Surrogate-model predictions

ScB₁₂(111) (Fm-3m) deposited on BaI₂(001) (Pnma) / ML-estimated r2SCAN+rVV10 (remark: this method failed a lab check: work of separation) / separation work 0.57 J/m²
CuBSe₂(103) (I-42d) deposited on CaPtO₃(001) (Cmcm) / ML-estimated r2SCAN+rVV10 / separation work 1.09 J/m²